Na2Ga4Th4N5 (space group P-3m1) / ML-r2SCAN / predicted band gap 0.00 eV
Ho3Ga2 (space group I4/mcm) / ML-r2SCAN (remark: 4f levels left out) / predicted band gap 0.00 eV